Estimates for ideal, clean interfaces

ML-estimated r2SCAN+rVV10 predicts that hexagonal Ta₅N₆(0001) on cubic ZrB₁₂(111) has a work per unit area to separate the interface into two free surfaces of 4.15 J m-2.
ML-estimated r2SCAN+rVV10 predicts that cubic Li₂AgSb(110) on orthorhombic Ca₃SiO(100) has a work per unit area to separate the interface into two free surfaces of 1.02 J m-2.
ML-estimated r2SCAN+rVV10 predicts that hexagonal AlB₂(0001) on Ruddlesden-Popper Ba₂ZrS₄(001) (remark: this method failed a lab check: work of separation) has a work per unit area to separate the interface into two free surfaces of 0.81 J m-2.
ML-estimated r2SCAN+rVV10 predicts that tetragonal Nb₅Te₄(110) on hexagonal MgB₂(101̄0) has a work per unit area to separate the interface into two free surfaces of 1.58 J m-2.